Crystal, Space group, Method, Remark, Predicted band-gap energy [eV]
KLaSi, P4/nmm, ML-r²SCAN, -, 0.11
Y2Zr7O2N8, R-3m, ML-r²SCAN, -, 0.00
Li2BiO4, Pnma, ML-r2SCAN+U, -, 0.93
YZr5Sb5AsIr2, C2/m, ML-r²SCAN, -, 0.00
DyH5NSeZn, Pbca, ML-r2SCAN+rVV10, 4f levels left out, 2.89
Co24H48N2O2, P-1, ML-r2SCAN+rVV10, -, 0.00
TaPt2Cu, I4/mmm, ML-r²SCAN, -, 0.00
K17Ga5O16, Cm, ML-r2SCAN+U, -, 2.84
LiCa4CeCd4As7, R3m, ML-r²SCAN, -, 0.44
SrIr2, I-4m2, ML-r²SCAN, -, 0.00
Mg5Sn3Ge2N10, P3m1, ML-r2SCAN+rVV10, -, 0.87
Ba4NbAs4, P-3, ML-r2SCAN+rVV10, -, 0.00
C5H6Br2As2, Cmce, ML-r2SCAN+rVV10, -, 2.87
KZr5Cu3Se8, P-6m2, ML-r2SCAN+rVV10, -, 0.00
LaAg(CO3)2, C2/c, ML-r²SCAN, -, 3.74
RbHgTlTe, F-43m, ML-r2SCAN+rVV10, -, 1.39